crystal  space group  case  functional  remark  result
Pd12Sn3Ta  Cm, monoclinic  (010) face  ML-r2SCAN  -  H adsorption energy (r2SCAN) -0.6 eV
CaS  Fm-3m  Na on Ca's site, in the growth that favours it most  ML-r²SCAN+rVV10 with HSE06 band edges  further charges may be stable  midgap formation energy -0.3 eV